{"formula": "1L PdSe₂ contacted by Pd(100)", "xc": "ML-r2SCAN+rVV10 with HSE06 band edges", "remark": "this method failed a lab check", "φBn [eV]": 0.98}
{"formula": "ReMoSe₄", "sg": "P6̄m2, #187", "case": "interstitial Ag atom, in the growth that favours it most", "xc": "ML-r2SCAN+rVV10 with HSE06 band edges", "remark": "further charges may be stable", "energy of defect formation with the Fermi level at the gap centre [eV]": 1.65}
{"formula": "Mo with Sr in solid solution (600 K)", "xc": "ML-r²SCAN", "free energy of solute segregation to grain boundaries [eV]": -2.24}
{"formula": "Al₆V₅Zn₃Ga₁₂", "sg": "Cmc2₁, #36", "xc": "ML-r²SCAN", "shear elastic modulus [GPa]": 74}
{"formula": "Sr₂S₄O₁₁", "sg": "Cm, #8", "xc": "ML-r²SCAN", "estimated E_gap [eV]": 3.69}
{"formula": "In₃AsS₃", "sg": "Fdd2, #43", "xc": "ML-r2SCAN and r2SCAN+rVV10", "ε(0)": 11.3}
{"formula": "amorphous As17Se83", "xc": "ML-r2SCAN+rVV10", "remark": "a learned potential made the glass", "mass density ρm [g cm⁻³]": 4.28}
{"formula": "Zr₂AlB₂", "sg": "Cmmm, #65", "xc": "ML-r²SCAN", "formation energy per atom [eV per atom]": -0.78}
{"formula": "SrZrSiGeO₇", "sg": "C2, #5", "xc": "ML-HSE", "electronic part of the relative permittivity (εel)": 3.20}
{"formula": "interface between TiIr₃ and ZnS(001)", "xc": "ML-r2SCAN with HSE06 band edges", "remark": "this method failed a lab check", "φBn [eV]": 1.15}
{"formula": "NbGe₅", "sg": "I4/mcm, #140", "case": "(102) face", "xc": "an ML model of the study of adsorption in HSE06 (starting from r2SCAN's structures)", "HSE06 ΔE_ads(H) [eV]": -0.09}
{"formula": "C₁₈H₁₂AlN₂O₂", "sg": "P2₁/c, #14", "xc": "ML-r2SCAN+rVV10", "conduction-band effective mass [m_0]": 5.0}